Machine-learning estimates, not calculations

## P-62m CaP(10-10) on R-3m RbErO2(10-14)
ML-estimated r2SCAN+rVV10 results
work of separation per unit area: 0.92 J/m2

## TmIn3(100)/titanium aluminide (001) interface
ML-estimated r2SCAN+rVV10 results
work of separation per unit area: 3.43 J/m2

## 4H silicon carbide (10-10)/lithium phosphate (100) interface
ML-estimated r2SCAN+rVV10 results
work of separation per unit area: 1.15 J/m2

## LiPb(11-20)/boron(01-12) interface
ML-estimated r2SCAN+rVV10 results
remark: this method failed a lab check: work of separation
work of separation per unit area: 2.04 J/m2

## rhodium(111)/dimolybdenum boride (211) interface
ML-estimated r2SCAN+rVV10 results
work of separation per unit area: 5.45 J/m2

## divanadium carbide (110)/ScNi2(100) interface
ML-estimated r2SCAN+rVV10 results
work of separation per unit area: 4.36 J/m2

## cubic lanthanum oxide (110)/silicon(110) interface
ML-estimated r2SCAN+rVV10 results
work of separation per unit area: 1.91 J/m2

## titanium diboride (10-11)/tricalcium tungstate (10-1) interface
ML-estimated r2SCAN+rVV10 results
remark: this method failed a lab check: work of separation
work of separation per unit area: 2.04 J/m2

## P42/mnm Ti2N(111) on P63/mmc Tm(0001)
ML-estimated r2SCAN+rVV10 results
work of separation per unit area: 3.24 J/m2

## silver(100)/Gd3BiO3(100) interface
ML-estimated r2SCAN+rVV10 results
remark: this method failed a lab check: work of separation
work of separation per unit area: 1.16 J/m2

## Fm-3m Li2Te(110) on I4/mmm Na2HgO2(001)
ML-estimated r2SCAN+rVV10 results
work of separation per unit area: 0.36 J/m2

## P213 CoSi(111) on P63/mmc NbSe2(0001)
ML-estimated r2SCAN+rVV10 results
work of separation per unit area: 2.33 J/m2